Estimates only: a machine-learned model predicted what each named method would give, and no value below is a calculation or measurement. Some random noise has been added.

Result for the Y-Zn pair (Y_Ge–Zn_Si) in zinc-blende SiGe (F-43m, an ordered alloy), ML-HSE06 level, binding energy of the complex (energy released on pairing) for neutral defects: 1.7 eV.
When the Au–Cr complex (Au_i–Cr_i) in Ge (germanium) is treated with ML-HSE06, the binding energy of the complex for neutral defects (energy cost of separating the pair) is about 1.00 eV.
ML-HSE06 binding energy (positive if they attract) (between neutral defects) for the P_Ge–In_Ge complex in diamond-cubic germanium: 1.69 eV.
We report the ML-HSE06 capture energy (drop in energy on adding one neutral interstitial to the neutral cluster) for the SiV cluster in diamond-cubic Ge (Fd-3m) after capturing Ag at an interstitial site as about 3.5 eV.
The ML-HSE06 prediction for the association energy (neutral defects, energy released on pairing) of the (Hf_i–Cu_Ge) defect complex in Ge is 2.2 eV.
Q: What is the ML-HSE06 binding energy for neutral defects (energy released on pairing) for the Ni_Ge-Hfᵢ complex in zinc-blende Si₀.₅Ge₀.₅ (No. 216, modeled as an ordered alloy)? A: about 2.47 eV.
Based on ML-HSE06, the association energy for neutral pair from neutral constituents (energy released on pairing) for F in an interstitial position next to a substitutional vanadium impurity at the Si site in zinc-blende SiGe (No. 216, compositionally ordered alloy) is estimated at 1.80 eV.
With the ML-HSE06 functional, the E_bind (positive means attraction) for neutral pair from neutral constituents for the complex formed by a substitutional rhenium dopant and a substitutional rhenium dopant (Re_Ge–Re_Ge) in Ge works out to 1.74 eV.
[ML-HSE06] The capture energy (drop in energy on adding one neutral interstitial to the neutral cluster) for interstitial Na held at a cluster of one S substituted next to a vacancy in Si is about 2.5 eV.
Turning to the Si_Ge–As_Ge pair in diamond-cubic germanium (Fd-3m), the ML-HSE06 Eb (> 0 is attractive) for neutral defects amounts to 0.3 eV.
With ML-HSE06, the binding energy (positive if they attract) (between neutral defects) for the Zn_Si-Au_i associate in zinc-blende Si0.5Ge0.5 (ordered alloy structure) is 1.40 eV.
